Within ML-r2SCAN+rVV10 with HSE06 band edges, single-layer MoSe₂ supported on Td-WTe₂ (remark: this method failed a lab check) is found to have an electron barrier of 0.84 eV.
single-layer GaTe supported on TaC(100) was studied in ML-r2SCAN+rVV10 with HSE06 band edges (remark: this method failed a lab check), where its electron barrier equals 0.29 eV.
single-layer ZrS₃ supported on TiS₂ was studied in ML-r2SCAN+rVV10 with HSE06 band edges (remark: this method failed a lab check), where its electron barrier equals 1.20 eV.
single-layer PdSe₂ supported on Pt(110) was studied in ML-r2SCAN+rVV10 with HSE06 band edges (remark: this method failed a lab check), where its electron barrier equals 1.00 eV.
single-layer MoS₂ supported on In(101) was studied in ML-r2SCAN+rVV10 with HSE06 band edges (remark: this method failed a lab check), where its electron barrier equals 0.24 eV.
monolayer BiOI on ZrC(100) was studied in ML-r2SCAN+rVV10 with HSE06 band edges (remark: this method failed a lab check), where its electron barrier equals -0.48 eV.
single-layer PdSe₂ supported on PtTe was studied in ML-r2SCAN+rVV10 with HSE06 band edges (remark: this method failed a lab check), where its electron barrier equals 1.10 eV.
single-layer ZrS₃ supported on Y(101̄0) was studied in ML-r2SCAN+rVV10 with HSE06 band edges (remark: this method failed a lab check), where its electron barrier equals -0.04 eV.
Within ML-r2SCAN+rVV10 with HSE06 band edges, single-layer WSe₂ supported on NiTe₂ (remark: this method failed a lab check) is found to have an electron barrier of 1.06 eV.
monolayer InSe on Ru(10-10) was studied in ML-r2SCAN+rVV10 with HSE06 band edges (remark: this method failed a lab check), where its electron barrier equals 1.02 eV.
Within ML-r2SCAN+rVV10 with HSE06 band edges, single-layer Sb₂Te₃ supported on Td-WTe₂ (remark: this method failed a lab check) is found to have an electron barrier of 0.29 eV.
Within ML-r2SCAN+rVV10 with HSE06 band edges, single-layer SnSe₂ supported on MoSi₂(110) (remark: this method failed a lab check) is found to have an electron barrier of 0.10 eV.
single-layer ZrS₂ supported on Ta(110) was studied in ML-r2SCAN+rVV10 with HSE06 band edges (remark: this method failed a lab check), where its electron barrier equals 0.66 eV.
single-layer α-In₂Se₃ (tetrahedral In down) supported on Ti₂CCl₂ was studied in ML-r2SCAN+rVV10 with HSE06 band edges (remark: this method failed a lab check), where its electron barrier equals 0.72 eV.
single-layer phosphorene supported on NiAl(110) was studied in ML-r2SCAN+rVV10 with HSE06 band edges (remark: this method failed a lab check), where its electron barrier equals 0.46 eV.
single-layer SnO supported on AuAl₂(111) was studied in ML-r2SCAN+rVV10 with HSE06 band edges (remark: this method failed a lab check), where its electron barrier equals 1.62 eV.
monolayer h-BN on Pt(100) was studied in ML-r2SCAN+rVV10 with HSE06 band edges (remark: this method failed a lab check), where its electron barrier equals 3.86 eV.
single-layer PtS₂ supported on 1T-TaS₂ was studied in ML-r2SCAN+rVV10 with HSE06 band edges (remark: this method failed a lab check), where its electron barrier equals 0.96 eV.
Within ML-r2SCAN+rVV10 with HSE06 band edges, single-layer BiOI supported on HfTe₂ (remark: this method failed a lab check) is found to have an electron barrier of 0.05 eV.
Within ML-r2SCAN+rVV10 with HSE06 band edges, single-layer Bi₂Te₃ supported on TiN(100) (remark: this method failed a lab check) is found to have an electron barrier of -0.89 eV.
Within ML-r2SCAN+rVV10 with HSE06 band edges, monolayer Sb2Te3 on Ni(111) (remark: this method failed a lab check) is found to have an electron barrier of -0.26 eV.
Within ML-r2SCAN+rVV10 with HSE06 band edges, single-layer WSSe (S side down) supported on Cu(100) (remark: this method failed a lab check) is found to have an electron barrier of 0.50 eV.
monolayer PtTe2 on As(0001) was studied in ML-r2SCAN+rVV10 with HSE06 band edges (remark: this method failed a lab check), where its electron barrier equals 0.44 eV.
Within ML-r2SCAN+rVV10 with HSE06 band edges, single-layer Sb₂Te₃ supported on Td-MoTe₂ (remark: this method failed a lab check) is found to have an electron barrier of 0.32 eV.